Neural-network predictions for known or invented materials (not first-principles results)

Calculations on P6/mmm SrAg5(0001) on P-4m2 Ga2AsP(100) [zincblende (110)] with ML-r2SCAN+rVV10 with HSE06 band edges (remark: this method failed a lab check) yield an n-type barrier height of 1.2 eV.

Calculations on Pnnm CrB4 (101) deposited on Fm-3m Li3Sb (100) with ML-r2SCAN+rVV10 with HSE06 band edges (remark: this method failed a lab check) yield an n-type barrier height of 0.8 eV.